{"compound": "2L-CaCl2O4", "method": "ML-r2SCAN+rVV10", "remark": "this method failed a lab check", "work of separation [J/m²]": 0.31}
{"compound": "2L-PdI2O6", "method": "ML-r2SCAN+rVV10", "remark": "this method failed a lab check", "work of separation [J/m²]": 0.80}
{"compound": "2L-LaSe2S", "method": "ML-r2SCAN+rVV10", "remark": "this method failed a lab check", "work of separation [J/m²]": 0.36}
{"compound": "2L-NiC4N2K8O4", "method": "ML-r2SCAN+rVV10", "remark": "this method failed a lab check", "work of separation [J/m²]": 0.35}
{"compound": "bilayer Nb2CS2 in the 1T phase", "method": "ML-r2SCAN+rVV10", "remark": "this method failed a lab check", "work of separation [J/m²]": 0.39}
{"compound": "2L-Ta2CuS4", "method": "ML-r2SCAN+rVV10", "remark": "this method failed a lab check", "work of separation [J/m²]": 0.40}
{"compound": "2L-ZrTiS4", "method": "ML-r2SCAN+rVV10", "remark": "this method failed a lab check", "work of separation [J/m²]": 0.30}
{"compound": "2L-SnPHO3", "method": "ML-r2SCAN+rVV10", "remark": "this method failed a lab check", "work of separation [J/m²]": 0.32}